Surrogate-model predictions.

According to ML-r²SCAN+U+rVV10, Br₂Fe₄O₇SiTe (P2₁/m, #11) has an elastic constant (C13) of 39 GPa.
According to ML-r2SCAN meta-GGA, Zr6Ti3Zn6PtAu2 (P-62m) has an elastic constant (C13) of 104 GPa.
According to ML-r2SCAN meta-GGA, Eu₄OSe₆Zn (P6₃mc, #186) has an elastic constant (C13) of 37 GPa.
According to ML-r2SCAN meta-GGA, Cu₈In₂Si₂Sr (I4/mcm, #140) has an elastic constant (C13) of 67 GPa.
According to ML-r²SCAN+U, Co2Sb2O5 (P-1) has an elastic constant (C13) of 36 GPa.
According to ML-r2SCAN meta-GGA, Ge₄La₂MgNi₃ (P4̄m2, #115) has an elastic constant (C13) of 79 GPa.
According to ML-r2SCAN meta-GGA, Sc3Ni18Ge8 (Cmcm) has an elastic constant (C13) of 133 GPa.
At the ML-r2SCAN meta-GGA level, Ga₃IrSr₄ (Pmm2, #25) shows an elastic constant (C13) of 24 GPa.
At the ML-r2SCAN meta-GGA level, tellurium trioxide (TeO₃) (P6₃22, #182) shows an elastic constant (C13) of 107 GPa.
According to ML-r2SCAN meta-GGA, La7As4PPd4Pb3 (P4/nbm) has an elastic constant (C13) of 50 GPa.
At the ML-r2SCAN meta-GGA level, LaF3 (Cmcm) shows an elastic constant (C13) of 74 GPa.
At the ML-r2SCAN meta-GGA level, AcH₂LaO₄ (P2₁/m, #11) shows an elastic constant (C13) of 60 GPa.